These calculated values have been blurred a little, so none is exact.

Next is the Ga-for-Si substitution in layer 4 of a-Ti₀.₅₀(Si,Ge)0.50/Si₀.₅Ge₀.₅ interface sample 1 (site 1, NN: 2 Ge + 2 Si), where approximate r2SCAN (VASP, relaxed) puts the ΔSBH for electrons at about 0.68 eV.
Within approximate HSE06, the E_b (neutral pair from neutral constituents, > 0 is attractive) for Mg on Hf's site next to Y on Hf's site in HfO2 (Pca21) (remark: the host may rearrange around Mg_Hf(0)) comes to about 1.19 eV.
Modelling the V_{Se}–Hᵢ complex in 2H-WSe₂ (P6₃/mmc, hexagonal) with approximate r2SCAN, one finds that the E_b (V_{Se}⁰ + Hᵢ⁺ → (V_{Se}–Hᵢ)⁺, > 0 is attractive) is about 1.0 eV.
In the approximate HSE06 description of the Mo_{W}–O_{Se} complex in 2H-WSe₂, the E_b (Mo_{W}⁰ + O_{Se}⁰ → (Mo_{W}–O_{Se})⁰, > 0 is attractive) is 0.0 eV.
In the case of the F_{O}–La_{Zr} complex in zircon-type ZrSiO₄, the E_b (neutral pair from neutral constituents, > 0 is attractive) from approximate HSE06 is about 5.6 eV.
System: AlₓGa₁₋ₓN (x = 0.5)/AlN, strained to Al₀.₅Ga₀.₅N (0001) (remark: this method failed a lab check: barrier for holes); functional: approximate HSE06 + spin-orbit coupling; ΔE_v (Al₀.₅Ga₀.₅N relative to AlN): 0.38 eV.
When Sn migration by the vacancy mechanism in Ir (Fm-3m, fcc, on Ir's site, paired with a vacancy of Ir) is treated with approximate r2SCAN, the Arrhenius activation energy for diffusion is about 4.14 eV.
The short answer is that the approximate HSE06 E_b (neutral pair from neutral constituents, > 0 is attractive) for the Cl_{O}–Si_{Zn} complex in zincite (ZnO) is about -1.53 eV.
The approximate r2SCAN+rVV10 functional places the separation work for Pm-3m NbO(110) on P41212 SiO2(100) (remark: this method failed a lab check: work of separation) at about 1.9 J/m².
The approximate HSE06 data give the (0/-) thermodynamic transition level above the valence band edge for the Li_{Ga}–Sc_{Ga} complex in wurtzite GaN (P6₃mc, hexagonal) as 0.72 eV.
What does approximate r2SCAN give for the ΔE_seg (bulk Ge → interface) of H_i at the GaAs/Ge(001) heterointerface (sheet concentration of 0.78×10¹⁴ atoms/cm²) (remark: another sort of site lies lower)? about -0.21 eV.
For the interface between crystalline Ti and amorphous HfO₂ (remark: a learned potential made the glass), the work of adhesion W_ad for rigid separation expected from approximate r2SCAN is about 4.27 J/m².
The entry for interstitial Cu diffusion in rutile GeO₂ (2+ charge state, unpaired electrons: 1) records the approximate HSE06 migration barrier along [0 0 1] as 0.21 eV.
Method: approximate PBE0; property: E_b (C_{Si}⁰ + P_{Si}⁺ → (C_{Si}–P_{Si})⁺, > 0 is attractive); structure: the C_{Si}–P_{Si} complex in alpha-quartz SiO₂; value: about 0.72 eV.
The table lists the approximate dielectric-dependent hybrid + spin-orbit coupling ΔE_v (KNb₀.₂₅Sb₀.₇₅O₃ relative to LaGaO₃) for KNbₓSb₁₋ₓO₃ (x = 0.25)/LaGaO₃, strained to SrTiO₃ (001) as -0.74 eV.
